Predictions of a model fitted to DFT for real and hypothetical materials (not calculations)

We ran ML-HSE on trigonal Rb$_3$AgMn$_2$Br$_8$ (P-3m1) and found that its predicted band gap is 3.98 eV.
When triclinic Bi$_2$SbAsS$_8$ (P-1) is calculated with ML-HSE, the predicted band gap is 1.42 eV.
We ran ML-HSE on triclinic Ba$_6$Ca$_2$La$_4$Mo$_3$O$_{22}$ (P-1) and found that its predicted band gap is 1.44 eV.
When parkerite-type Rh$_3$Bi$_2$Se$_2$ is calculated with ML-HSE, the predicted band gap is 0.00 eV.
We ran ML-G0W0 with spin-orbit coupling on Ba8Ti3Sn3S20 (P63/m) and found that its predicted band gap is 2.44 eV.
We ran ML-HSE on hexagonal HoH$_2$Br$_3$ (P6$_3$/mmc) (remark: 4f levels left out) and found that its predicted band gap is 4.45 eV.
When monoclinic Zr$_2$Se$_3$SO$_{16}$ (C2) is calculated with ML-HSE, the predicted band gap is 5.58 eV.
When orthorhombic K$_3$IrNb$_2$O$_6$(BO$_3$)$_2$ (Ima2) is calculated with ML-HSE, the predicted band gap is 2.01 eV.
We ran ML-HSE on SnNbO3N (P-1) and found that its predicted band gap is 3.30 eV.
We ran ML-HSE on orthorhombic La$_2$Y$_3$AcN$_6$ (Pmm2) and found that its predicted band gap is 0.87 eV.
When trigonal Tl$_3$AgMo$_2$O$_8$ (P-3) is calculated with ML-HSE, the predicted band gap is 4.10 eV.
When Na3SbS3 (P213) is calculated with ML-HSE, the predicted band gap is 3.35 eV.
When CoLu2GaO5 (P21) is calculated with ML-HSE, the predicted band gap is 2.38 eV.
We ran ML-HSE on tetragonal Zr$_2$Ni$_2$GaBi (I-42d) and found that its predicted band gap is 0.67 eV.
We ran ML-HSE on Sr2CaWO6 (I4/m) and found that its predicted band gap is 4.54 eV.
We ran ML-HSE on AuPdF5 (C2/c) and found that its predicted band gap is 1.12 eV.
When rhombohedral Gd$_3$SbSe$_3$ (R3c) is calculated with ML-HSE, the predicted band gap is 0.86 eV.
We ran ML-HSE on Mn6S3I4Br2 (P-1) and found that its predicted band gap is 2.91 eV.
When cubic NiSn$_{14}$H$_{14}$N$_2$O$_5$ (Ia-3) is calculated with ML-HSE, the predicted band gap is 1.51 eV.
When tetragonal NbPt$_3$Si (I4/mmm) is calculated with ML-HSE, the predicted band gap is 0.00 eV.
We ran ML-HSE on triclinic Pb$_3$Bi(H$_2$PO$_3$)$_8$·4H$_2$O (P1) and found that its predicted band gap is 2.75 eV.
We ran ML-HSE on triclinic C$_{12}$Be$_{10}$Cu$_3$N$_{36}$O$_2$ (P-1) and found that its predicted band gap is 1.99 eV.
We ran ML-HSE on Ba2GaFe3Si3 (Pmmm) and found that its predicted band gap is 0.00 eV.
When MgTl2GeP4 (Pmn21) is calculated with ML-GW (G₀W₀@r²SCAN), the predicted band gap is 1.31 eV.